Estimated by a model fitted to DFT

Calculations on an interstitial Na atom complexed with B at the Sc position in bixbyite Sc2O3 with ML-estimated HSE yield a binding energy (positive if they attract) (B_Sc(+1) + Na_i(+1) → B_Sc–Na_i(+2)) of 0.62 eV.